Machine-learning estimates, not calculations

formula, symmetry, system, method, result
zinc-blende GaP, F-43m, Cu on Ga's site next to S on P's site, ML-hybrid DFT (HSE06), binding energy of the complex (positive = bound) for E_F at the VBM 0.55 eV
4H-carborundum, No. 186, complex of the lithium interstitial and the nickel interstitial (Li_i–Ni_i), estimated hybrid DFT (HSE06), binding energy of the complex (positive = bound) for Li_i⁺ + Ni_i⁻ → (Li_i–Ni_i)⁰ 1.17 eV
diamond-cubic Ge, Fd-3m, N on Ge's site next to Pt on Ge's site, surrogate hybrid DFT (HSE06), binding energy of the complex (positive = bound) for E_F at the CBM 1.02 eV
low quartz (silicon(IV) oxide), -, complex of a carbon substitutional on silicon and a niobium substitutional on silicon (CSi–NbSi), estimated hybrid DFT (HSE06), binding energy of the complex (positive = bound) for C_Si⁰ + Nb_Si⁰ → (C_Si–Nb_Si)⁰ 0.98 eV
diamond cubic Si, Fd-3m, Al on Si's site next to interstitial Na, ML-predicted hybrid DFT (HSE06), binding energy of the complex (positive = bound) for Al_Si⁻ + Na_i⁺ → (Al_Si–Na_i)⁰ 0.57 eV
InGaZnO4 (indium gallium zinc oxide), No. 10, "complex of an aluminum substitutional on zinc and a tellurium substitutional on oxygen (AlZn–TeO), long-range-ordered alloy", surrogate hybrid DFT (HSE06), binding energy of the complex (positive = bound) for Al_Zn⁺ + Te_O²⁺ → (Al_Zn–Te_O)³⁺ -0.76 eV
rhombohedral lanthanum aluminum oxide, -, complex of a missing oxygen atom and the sodium interstitial (v_O–Na_i), ML-predicted hybrid DFT (HSE06), binding energy of the complex (positive = bound) for v_O²⁺ + Na_i⁺ → (v_O–Na_i)³⁺ -0.06 eV
β-trisilicon tetranitride, No. 176, complex of an arsenic substitutional on silicon and a zinc substitutional on silicon (AsSi–ZnSi), ML-predicted hybrid DFT (HSE06), binding energy of the complex (positive = bound) for As_Si⁺ + Zn_Si⁰ → (As_Si–Zn_Si)⁺ 0.34 eV
α-aluminium oxide, -, complex of a strontium substitutional on aluminum and an oxygen self-interstitial (Sr_Al–O_i), estimated hybrid DFT (HSE06), binding energy of the complex (positive = bound) for Sr_Al⁻ + O_i²⁻ → (Sr_Al–O_i)³⁻ -0.03 eV
2H-tungsten(IV) sulfide, -, complex of a bromine substitutional on sulfur and a copper substitutional on tungsten (BrS–CuW), surrogate hybrid DFT (HSE06), binding energy of the complex (positive = bound) for E_F at midgap 1.39 eV
argutite (germanium oxide), -, complex of a lithium substitutional on germanium and a zinc substitutional on germanium (LiGe–ZnGe), ML-estimated hybrid DFT (HSE06), binding energy of the complex (positive = bound) for Li_Ge⁻ + Zn_Ge²⁻ → (Li_Ge–Zn_Ge)³⁻ -0.02 eV
Cu2O (dicopper oxide), No. 224, complex of a sodium substitutional on copper and the cobalt interstitial (Na_Cu–Co_i), surrogate hybrid DFT (HSE06), binding energy of the complex (positive = bound) for E_F at the CBM 0.19 eV
wurtzite ZnO, P63mc, As on O's site next to Te on O's site, ML-hybrid DFT (HSE06), binding energy of the complex (positive = bound) for E_F at midgap 0.56 eV
ordered Hf0.5Zr0.5O2, No. 7, "complex of a strontium substitutional on zirconium and the beryllium interstitial (Sr_Zr–Be_i), long-range-ordered alloy", ML-predicted hybrid DFT (HSE06), binding energy of the complex (positive = bound) for E_F at midgap 0.97 eV
diamond (carbon), -, complex of sulfur at a substitutional site and the lithium interstitial (S_C–Li_i), surrogate hybrid DFT (HSE06), binding energy of the complex (positive = bound) for S_C⁰ + Li_i⁺ → (S_C–Li_i)⁺ 1.78 eV
cubic indium monophosphide, No. 216, complex of a beryllium substitutional on indium and a lithium substitutional on indium (BeIn–LiIn), ML-hybrid DFT (HSE06), binding energy of the complex (positive = bound) for Be_In⁻ + Li_In⁰ → (Be_In–Li_In)⁻ 0.3 eV
monoclinic ZrO2, P21/c, Be on Zr's site next to Sn on Zr's site, ML-estimated hybrid DFT (HSE06), binding energy of the complex (positive = bound) for Be_Zr²⁻ + Sn_Zr⁰ → (Be_Zr–Sn_Zr)²⁻ 0.25 eV
c-indium sesquioxide, -, complex of a sulfur substitutional on oxygen and an oxygen self-interstitial (S_O–O_i), estimated hybrid DFT (HSE06), binding energy of the complex (positive = bound) for E_F at midgap 1.98 eV
monoclinic hafnium dioxide, -, complex of a barium substitutional on hafnium and the potassium interstitial (Ba_Hf–K_i), ML-estimated hybrid DFT (HSE06), binding energy of the complex (positive = bound) for Ba_Hf²⁻ + K_i⁺ → (Ba_Hf–K_i)⁻ 0.78 eV
CuAu-I ordered In0.5Ga0.5As, -, "complex of a carbon substitutional on arsenic and a lithium substitutional on indium (CAs–LiIn), long-range-ordered alloy", ML-hybrid DFT (HSE06), binding energy of the complex (positive = bound) for E_F at the CBM -0.73 eV
h-boron nitride, No. 194, complex of a calcium substitutional on boron and the carbon interstitial (Ca_B–C_i), ML-estimated hybrid DFT (HSE06), binding energy of the complex (positive = bound) for E_F at midgap 1.95 eV
fluorite calcium difluoride, -, complex of a nitrogen substitutional on fluorine and the chlorine interstitial (N_F–Cl_i), ML-predicted hybrid DFT (HSE06), binding energy of the complex (positive = bound) for neutral pair from neutral constituents 1.79 eV
hexagonal gallium mononitride, -, complex of an arsenic substitutional on gallium and a carbon substitutional on nitrogen (AsGa–CN), surrogate hybrid DFT (HSE06), binding energy of the complex (positive = bound) for As_Ga⁰ + C_N⁻ → (As_Ga–C_N)⁻ 0.7 eV
Si2N2O (disilicon dinitride oxide), No. 36, complex of a tungsten substitutional on silicon and the hydrogen interstitial (W_Si–H_i), ML-predicted hybrid DFT (HSE06), binding energy of the complex (positive = bound) for neutral pair from neutral constituents 1.93 eV